These calculated values have been blurred a little, so none is exact

| compound | symmetry | system | theory | remark | result |
|---|---|---|---|---|---|
| hafnium zirconate | Pc, no. 7 | Al(Hf)-La(Zr), ordered arrangement of the alloy atoms | approximate DFT-HSE06 | Al_Hf–La_Zr can rearrange into a lower defect | binding energy (positive if they attract) (Fermi level at the conduction band's bottom) 0.07 eV |
| cadmium(II) telluride | - | As(Te)-V(Te) | approximate DFT-HSE06 | - | binding energy (positive if they attract) (between neutral defects) 1.52 eV |
| 4H-carborundum | - | Sc(Si)-Oᵢ | approximate DFT-HSE06 | - | binding energy (positive if they attract) (between neutral defects) 1.57 eV |
| ferroelectric orthorhombic hafnium dioxide | - | C(O)-C(O) | approximate DFT-HSE06 | a level of C_O–C_O may be missing | binding energy (positive if they attract) (C_O(0) + C_O(+1) → C_O–C_O(+1)) 5.39 eV |
| cubic boron monoarsenide | F4̄3m, no. 216 | Be(B)-V(B) | approximate DFT-HSE06 | - | binding energy (positive if they attract) (Be_B(-1) + v_B(0) → Be_B–v_B(-1)) 0.23 eV |
| Si2N2O | Cmc21 | F on O's site next to a vacancy of O | approximate DFT-HSE06 | - | binding energy (positive if they attract) (F_O(-1) + v_O(-1) → F_O–v_O(-2)) -0.54 eV |
| hexagonal boron nitride | - | Al(B)-Si(B) | approximate DFT-HSE06 | - | binding energy (positive if they attract) (Al_B(0) + Si_B(0) → Al_B–Si_B(0)) 0.12 eV |
| alpha-aluminium oxide | - | C(Al)-Ca(Al) | approximate DFT-HSE06 | the host may rearrange around C_Al–Ca_Al(+2) | binding energy (positive if they attract) (C_Al(+1) + Ca_Al(+1) → C_Al–Ca_Al(+2)) 1.2 eV |
| bixbyite In2O3 | Ia-3 | Mo on In's site next to Zr on In's site | approximate DFT-HSE06 | - | binding energy (positive if they attract) (Mo_In(+1) + Zr_In(+1) → Mo_In–Zr_In(+2)) -0.49 eV |
| beta-Ga2O3 | C2/m | Be on Ga's site next to In on Ga's site | approximate DFT-HSE06 | - | binding energy (positive if they attract) (between neutral defects) 0.2 eV |
| wurtzite GaN | P63mc | O on N's site next to O on N's site | approximate DFT-HSE06 | - | binding energy (positive if they attract) (O_N(+1) + O_N(+1) + 2 e⁻ → O_N–O_N(0)) -0.22 eV |
| low quartz (silicon dioxide) | - | Mg(Si)-Kᵢ | approximate DFT-HSE06 | - | binding energy (positive if they attract) (Mg_Si(-2) + K_i(+1) → Mg_Si–K_i(-1)) 2.65 eV |
| monoclinic ZrO2 | P21/c | C on O's site next to La on Zr's site | approximate DFT-HSE06 | - | binding energy (positive if they attract) (C_O(-2) + La_Zr(-1) → C_O–La_Zr(-3)) -0.93 eV |
| elemental silicon | - | B(Si)-Hᵢ | approximate DFT-HSE06 | - | binding energy (positive if they attract) (Fermi level at mid-gap) 0.7 eV |
| HfSiO4 | I41/amd | vacancy of Hf next to interstitial H | approximate DFT-HSE06 | the host may rearrange around v_Hf–H_i(+2); the host may rearrange around v_Hf(+2) | binding energy (positive if they attract) (Fermi level at the valence band's top) 1.13 eV |
| germanium | - | Ga(Ge)-Liᵢ | approximate DFT-HSE06 | - | binding energy (positive if they attract) (Ga_Ge(-1) + Li_i(+1) → Ga_Ge–Li_i(0)) 0.2 eV |
| indium(III) phosphide | - | Hᵢ-Hᵢ | approximate DFT-HSE06 | - | binding energy (positive if they attract) (Fermi level at mid-gap) 0.82 eV |
| zinc-blende ZnS | - | Ag(Zn)-Al(Zn) | approximate DFT-HSE06 | - | binding energy (positive if they attract) (between neutral defects) 3.6 eV |
| zinc-blende ZnSe | F-43m | Cl on Se's site next to N on Se's site | approximate DFT-HSE06 | - | binding energy (positive if they attract) (Fermi level at the valence band's top) 0.7 eV |
| romarchite (stannous oxide) | - | In(Sn)-Y(Sn) | approximate DFT-HSE06 | - | binding energy (positive if they attract) (In_Sn(-1) + Y_Sn(+1) → In_Sn–Y_Sn(0)) 0.57 eV |
| beta-trisilicon tetranitride | - | Mg(Si)-Mg(Si) | approximate DFT-HSE06 | - | binding energy (positive if they attract) (Mg_Si(-2) + Mg_Si(-1) → Mg_Si–Mg_Si(-3)) -0.78 eV |
| CuAu-I ordered As₂GaIn | - | S(As)-Te(As), ordered arrangement of the alloy atoms | approximate DFT-HSE06 | - | binding energy (positive if they attract) (between neutral defects) -0.25 eV |
| rutile germanium oxide | P4₂/mnm, no. 136 | Al(Ge)-Sb(Ge) | approximate DFT-HSE06 | - | binding energy (positive if they attract) (Al_Ge(-1) + Sb_Ge(+1) → Al_Ge–Sb_Ge(0)) 0.7 eV |
| hexagonal La2O3 | P-3m1 | Zr on La's site next to a vacancy of O | approximate DFT-HSE06 | - | binding energy (positive if they attract) (Zr_La(+1) + v_O(+2) → Zr_La–v_O(+3)) 0.92 eV |
| wurtzite AlN | P63mc | Ca on Al's site next to a vacancy of N | approximate DFT-HSE06 | - | binding energy (positive if they attract) (Ca_Al(-1) + v_N(-1) → Ca_Al–v_N(-2)) 0.77 eV |
| 2H-tungsten disulphide | P6₃/mmc, no. 194 | Cl(S)-Re(W) | approximate DFT-HSE06 | the donor level of Re_W is probably too deep | binding energy (positive if they attract) (Fermi level at mid-gap) 0.36 eV |
| gallium(III) arsenide | - | Cu(Ga)-Te(As) | approximate DFT-HSE06 | - | binding energy (positive if they attract) (Fermi level at mid-gap) 1.05 eV |
| zinc telluride | - | Al(Zn)-Al(Zn) | approximate DFT-HSE06 | - | binding energy (positive if they attract) (Al_Zn(+1) + Al_Zn(+1) → Al_Zn–Al_Zn(+2)) -0.52 eV |